Compound; Symmetry; Method; B/G
Al2Sn2Se5; Pna21; ML-DFT-r2SCAN; 1.59
TaCo₄Pd; F4̄3m; ML-DFT-r2SCAN; 3.02
Cu2InAlSe2Te2; C2; ML-DFT-r2SCAN; 2.36
Y₅Ta₄Pd₄; I4/m; ML-DFT-r2SCAN; 3.13
SrErS₂; R3̄m; ML-DFT-r2SCAN; 1.53
Ba₄SrNi₂BiAs₅; Cm; ML-r²SCAN+rVV10; 1.98
Sc₃Y₄Al; Immm; ML-DFT-r2SCAN; 1.55
CaCdZn; P6̄2m; ML-DFT-r2SCAN; 2.18
PtH; C2; ML-DFT-r2SCAN; 4.12
GdNiGa₄; Cmmm; ML-DFT-r2SCAN; 1.69
SiNi3Cu2; P6/mmm; ML-DFT-r2SCAN; 2.54
Y₃PO₆; P1; ML-DFT-r2SCAN; 2.28
YAu₂Al₄; Pnma; ML-DFT-r2SCAN; 1.94
MoBO₃; R3̄c; ML-r²SCAN+rVV10; 2.39
CrW₃O₁₂; P1; ML-DFT-r2SCAN; 1.033
Mg₂Pd₃Zn₃; Pmmm; ML-DFT-r2SCAN; 3.64
Zr₆CO₂; P3̄1m; ML-DFT-r2SCAN; 2.38
Ti5MoAl2; I4/mmm; ML-DFT-r2SCAN; 1.95
ZrNb₂Al₂Zn₃; I4/mmm; ML-DFT-r2SCAN; 1.57
Bi₂NiAsO₈; Cmmm; ML-r²SCAN+U; 2.32
LiMn₂Pd₃; Pmm2; ML-DFT-r2SCAN; 2.26
Ti₃WN₆; Cmc2₁; ML-DFT-r2SCAN; 2.27
MgAuIn₂; Cmcm; ML-DFT-r2SCAN; 3.60
IrGeTe; P2₁3; ML-DFT-r2SCAN; 1.75